Within ML-r²SCAN+rVV10, I41/amd Sn(101) on F-43m BN(111)B, fit 3 (remark: this method failed a lab check) is found to have a work of interfacial separation of 1.33 J/m2. Within ML-r²SCAN, Cs4MoWSe4S4 (P-1) is found to have an ion-clamped dielectric constant (r²SCAN) of 4.29. Within ML-r²SCAN, amorphous SiO2/HfO2 with an oxide layer of 50% Ca and 50% Sn, at 3.6×10¹⁴ cations/cm² (remark: a learned potential made the glass; this method failed a lab check; the HfO2 is largely crystalline) is found to have a threshold voltage shift of -0.467 V. The (001) surface of YCu3Sc2S6 (P2/m) was studied in ML-r²SCAN, where its ionization potential equals 5.46 eV. Within ML-HSE06, Tm3O4F (C2/c) is found to have an electronic part of the relative permittivity (εel) of 3.33. A dilute Pa solute in Rh (Im-3m) was studied in ML-r²SCAN, where its enthalpy of dissolution of the solute from its elemental form equals -2.14 eV. Within ML-r²SCAN, Tm4N3 (Cmmm) (remark: without LO-TO splitting) is found to have a maximum zone-center phonon frequency (no LO-TO splitting) of 541 cm⁻¹. Within ML-r²SCAN+rVV10 with HSE06 band edges, Fm-3m RbCl(100) on R-3m Bi2Te3(0001) is found to have a valence band discontinuity ΔEv (positive if higher in the film) of -1.88 eV. the a-Al0.7Zr0.3ON0.43/Ge interface was studied in ML-r²SCAN with hybrid band edges (remark: a learned potential made the glass; this method failed a lab check), where its conduction band offset (insulator minus the semiconductor) equals 2.03 eV. Within ML-HSE06, Rb2CaThS4 (P2/m) is found to have an estimated band-gap energy of 3.32 eV. Within ML-GGA-PBEsol, Cr9Mo3P4PtN3 (Cmcm) is found to have an estimated band-gap energy of 0.00 eV. A (101)-oriented surface of Cu2ZnSc2S5 (C222_1) was studied in ML-r²SCAN, where its ionization potential equals 5.27 eV. Ca6RhSi (R-3) was studied in ML-r²SCAN, where its bare plasma frequency ωpl equals 2.18 eV. A single barium impurity atom in Cu (copper) (P6_3/mmc) was studied in ML-r²SCAN, where its enthalpy of dissolution of the solute from its elemental form equals 4.10 eV. Ti8WO2 (Immm) was studied in ML-r²SCAN, where its bare plasma frequency ωpl equals 2.47 eV. The (001) surface of BaCu4Al2 (I4/mcm) was studied in ML-r²SCAN, where its WF equals 2.39 eV.